Values estimated by a neural network

[ML-PBEsol + SOC] RhSn2 (Fm-3m): ρ(300 K) = 13.8 μΩ·cm
[ML-DFT-PBEsol] B4 Co1 Mg1 (No. 55): ρ(300 K) = 31.2 μΩ·cm